Properties predicted by machine learning (not simulated directly):

In0.9375Ga0.0625As0.9375Sb0.0625/Al0.8125Ga0.1875As0.1875Sb0.8125 interface grown on InP0.625Sb0.375(001)
functional: ML-HSE06 with spin–orbit coupling
remark: this method failed a lab check
VBO (In0.9375Ga0.0625As0.9375Sb0.0625 relative to Al0.8125Ga0.1875As0.1875Sb0.8125): -0.1 eV

Ni4B3/diamond (001) interface
functional: ML-r²SCAN
interfacial energy γ: 3.8 J/m2